{"compound": "TaNi7", "space_group": "P-6m2", "method": "ML-DFT-r2SCAN", "Poisson ratio": 0.34}